Estimated by a model fitted to DFT

Within estimated r²SCAN+rVV10, P-3m1 Ni2In3(0001) on P-3m1 Ba3MgNb2O9(0001) (remark: this method failed a lab check: work of separation) is found to have an interfacial work of separation of 1.1 J/m2. Within estimated r²SCAN+rVV10, cubic InAs(111)A/cubic Na₂Se(111) is found to have an interfacial work of separation of 0.4 J/m2. tetragonal HfH₂(101)/tetragonal Sr₂TiO₄(110) was studied in estimated r²SCAN+rVV10 (remark: this method failed a lab check: work of separation), where its interfacial work of separation equals 1.2 J/m2. hexagonal YCu₅(101̄0)/cubic Fe₄N(110) was studied in estimated r²SCAN+rVV10, where its interfacial work of separation equals 2.9 J/m2. Within estimated r²SCAN+rVV10, cubic TbHg(100)/hexagonal AlN(112̄0) (remark: this method failed a lab check: work of separation) is found to have an interfacial work of separation of 2.8 J/m2. P63/mmc Dy(0001) on Pm-3m TmIn3(100) was studied in estimated r²SCAN+rVV10, where its interfacial work of separation equals 2.3 J/m2. Within estimated r²SCAN+rVV10, bcc W(111)/trigonal MgBe₂N₂(0001) (remark: this method failed a lab check: work of separation) is found to have an interfacial work of separation of 1.6 J/m2. Within estimated r²SCAN+rVV10, cubic ScAl₃(110)/monoclinic Nb₂Se₃(101̄) is found to have an interfacial work of separation of 1.4 J/m2. Within estimated r²SCAN+rVV10, MAX-phase Ti₂AlN(101̄0)/tetragonal Ta₃B₂(110) is found to have an interfacial work of separation of 2.7 J/m2. Co(0001) on Ru-ended RuSi(111) (caesium chloride structure) was studied in estimated r²SCAN+rVV10 (remark: this method has passed no lab check, and failed one on pairs that react), where its interfacial work of separation equals 3.6 J/m2. Within estimated r²SCAN+rVV10, tetragonal TiSb₂(112)/fcc Ni(111) is found to have an interfacial work of separation of 2.9 J/m2. Within estimated r²SCAN+rVV10, 1T-PdTe₂(0001)/hexagonal VB₂(101̄2) is found to have an interfacial work of separation of 2.1 J/m2. Within estimated r²SCAN+rVV10, fcc Pd(100)/cubic SrHg(111) is found to have an interfacial work of separation of 2.8 J/m2. Within estimated r²SCAN+rVV10, P42/mnm MgSb2O6(001) on Cmc21 Ag2GeS3(110) is found to have an interfacial work of separation of 1.4 J/m2. Within estimated r²SCAN+rVV10, TiSi₂(010) [Cmcm]/L12 HfIr₃(100) is found to have an interfacial work of separation of 5.6 J/m2. Within estimated r²SCAN+rVV10, Im-3m V(100) on Pnma BaI2(100) (remark: this method failed a lab check: work of separation) is found to have an interfacial work of separation of 0.6 J/m2. Within estimated r²SCAN+rVV10, Imm2 Cu2SnTe3(121) on P-3m1 CaMg2Sb2(10-11) (remark: this method failed a lab check: work of separation) is found to have an interfacial work of separation of 0.6 J/m2. Within estimated r²SCAN+rVV10, an Y(0001)/YPO₄(100) (zircon type) stack (remark: this method failed a lab check: a work of adhesion's change between two substrates) is found to have an interfacial work of separation of 1.3 J/m2. a Sb(0001)/ZrSi(111) (FeB type) stack was studied in estimated r²SCAN+rVV10 (remark: this method has passed no lab check, and failed one on pairs that react), where its interfacial work of separation equals 1.1 J/m2. P4/nmm SnO(001) on Pnma CaMnO3(010) was studied in estimated r²SCAN+rVV10, where its interfacial work of separation equals 0.9 J/m2. Within estimated r²SCAN+rVV10, I4/mmm NbPd3(101) on P21/c MoO2(10-1) is found to have an interfacial work of separation of 3.1 J/m2. Within estimated r²SCAN+rVV10, pyrochlore Bi₂Ir₂O₇(110)/bcc Cr(110) is found to have an interfacial work of separation of 4.5 J/m2. P63/mmc Ru(10-10) on Fm-3m KF(100) was studied in estimated r²SCAN+rVV10 (remark: this method failed a lab check: work of separation), where its interfacial work of separation equals 0.5 J/m2. Within estimated r²SCAN+rVV10, rhombohedral PdCoO₂(011̄5)/hexagonal Zr₅Al₃C(0001) is found to have an interfacial work of separation of 4.3 J/m2.